## C8H8Br2 (P21/c)
ML-DFT (r2SCAN) results
elastic modulus (E): 12.8 GPa

## Cu$_2$CdSi$_8$ (P2$_1$/c)
ML-r2SCAN+rVV10 results
elastic modulus (E): 127 GPa